Neural-network predictions for possibly hypothetical materials (not simulated directly).

We ran ML-DFT (r2SCAN) on IrGaBa₃O₆ (space group R-3c) and found that its energy separation to the next conduction band is 0.49 eV.
We ran ML-DFT (r2SCAN) on PmH3 (space group P-3c1) and found that its energy separation to the next conduction band is 1.64 eV.
When Sr₉Nb₂N₁₂ (space group P-1) is calculated with ML-DFT (r2SCAN), the energy separation to the next conduction band is 0.09 eV.
We ran ML-r2SCAN+rVV10 on C₈H₁₄N₄O₄ (space group P-1) and found that its energy separation to the next conduction band is 0.15 eV.